Surrogate-model predictions:

We ran ML-r2SCAN shifted to the HSE06 gap on SrNbI6 (R-3m) and found that its Δn at 589 nm is 0.27. When CoCr2F8 (I-42m) is calculated with ML-r2SCAN+U shifted to the HSE06 gap, the Δn at 589 nm is 0.0181.